This document contains no calculations or measurements, only machine-learned estimates of what each named method would give. Some random noise has been added.

According to ML-HSE06, the total complex binding energy (summed formation energies of the neutral constituents minus that of the neutral cluster) for a monovacancy with two B and two Mg substituted in its first shell in Si (Fd-3m) equals about 4.2 eV.
The ML-HSE06 data give the trap binding energy (last interstitial only, all species neutral, positive if trapped) for the defect in germanium made by adding the Co_i defect to a cluster of one S substituted next to a vacancy as 3.3 eV.
For a system consisting of the vacancy-centred SiP3V cluster in germanium, the ML-HSE06 total binding energy (energy released on assembling the neutral cluster from isolated neutral defects) is 4.1 eV.
The ML-HSE06 defect-pair binding energy for Re occupying one Si site paired with Na at an interstitial site at nearest-neighbour distance in silicon (remark: all defects neutral) is 1.9 eV.
Applied to a complex of the O-on-Si substitution and the Fe_i defect at nearest-neighbour separation in SiGe, ordered as zinc blende (the real alloy is random), ML-HSE06 gives the neutral binding energy (referenced to the two isolated neutral defects, positive if pairing is favoured) as about 1.4 eV.
